Surrogate-model predictions

At the ML-predicted r²SCAN+rVV10 level, a Cu₂SiSe₃(010)/Zn₂V₂O₇(021) junction shows a work of interfacial separation of 1.02 J/m^2.
According to ML-predicted r²SCAN+rVV10, the RhSi(110)–Nb(110) interface (remark: this method has passed no lab check, and failed one on pairs that react) has a work of separation (WoS) of 3.95 J/m^2.